Estimated by a model fitted to DFT

formula, space group, system, theory, result
4H-carborundum, P63mc, complex of a vanadium interstitial and a molybdenum substitutional on silicon, surrogate HSE06 hybrid DFT, pair binding energy for Mo_Si^{×} + vanadium_i^{•} -> (Mo_Si-vanadium_i)^{•} (positive means attraction) 1.24 eV
monoclinic HfO2, P21/c, Se_O-Cr_i pair, ML-estimated HSE06, pair binding energy (Se_O(+2) + Cr_i(+4) → Se_O–Cr_i(+6)) -1.08 eV